Estimated by a model fitted to DFT

1. TiSi2(001) [Fddd] grown on orthorhombic CaBr2(110): estimated r2SCAN+rVV10 (remark: this method failed a lab check: work of separation) work of separation 0.43 J/m²
2. hexagonal MnTe(10-10) grown on α-Mg3Sb2(0001): estimated r2SCAN+rVV10 work of separation 0.54 J/m²
3. antiperovskite K3OI(100) grown on rhombohedral RbSmO2(10-14): estimated r2SCAN+rVV10 work of separation 0.86 J/m²
4. A15 Nb3Au(100) grown on C15 ZrW2(100): estimated r2SCAN+rVV10 work of separation 5.93 J/m²
5. hexagonal Ti2InN(0001) grown on spinel ZnRh2O4(111): estimated r2SCAN+rVV10 (remark: this method failed a lab check: work of separation) work of separation 4.04 J/m²
6. C2/m Al2O3(100) on I-4 ZnAl2Se4(100): estimated r2SCAN+rVV10 work of separation 0.2 J/m²
7. tetragonal MnIr(112) grown on hexagonal GaN(11-20): estimated r2SCAN+rVV10 (remark: this method failed a lab check: work of separation) work of separation 2.5 J/m²
8. Pbcn Mo2C(101) on Pmn21 WTe2(001): estimated r2SCAN+rVV10 work of separation 1.7 J/m²